Task: estimate the ML-DFT (r2SCAN) result for a dilute Ge solute in Pd [Fm-3m].
Answer: heat of solution from its element -1.45 eV

Task: estimate the ML-DFT (r2SCAN) result for Y₂Ir₂Zn [No. 71].
Answer: formation energy -0.84 eV/atom

Task: estimate the ML-r2SCAN+rVV10 with HSE06 band edges result for a hexagonal BN(0001)/La₂Zr₂O₇(110) junction.
Answer: valence offset (film less substrate) 0.09 eV

Task: estimate the ML-r2SCAN+rVV10 with HSE06 band edges result for a film of Tl(0001) on WO₃(010).
Answer: electron barrier 0.07 eV

Q: What does ML-DFT (r2SCAN) give for a BaLi₁₀Nb₃GaMoO₁₅(213̄0) slab [No. 186]?
A: The surface energy is 1.17 J/m2.

Q: What does an ML model of a dielectric-dependent hybrid with spin–orbit coupling give for BaZr0.25Hf0.75O3/BaSnO3 on LaGa0.25Sc0.75O3(001) (remark: this method failed a lab check)?
A: The electron barrier from the first layer into the second is -2.30 eV.

Task: estimate the ML-RPBE result for a Ca₄IrLi₃(001) slab [No. 25].
Answer: adsorption energy of OH by RPBE -1.93 eV

Q: What does ML-hybrid DFT (HSE06) give for CaLiSb [No. 194]?
A: The predicted band gap is 1.04 eV.